Machine-learning estimates, not calculations

Hf(0001) [P6_3/mmc]/RbHoSe2(10-14) [R-3m] by ML-predicted r2SCAN+rVV10 (remark: this method failed a lab check: work of separation) → ideal work of separation 1.37 J/m^2